Q: What does an ML model of a dielectric-dependent hybrid + spin-orbit coupling give for KNbO3/SrGeO3 on KTaO3(001) (remark: this method failed a lab check)?
A: The electron barrier from the first layer into the second is -0.71 eV.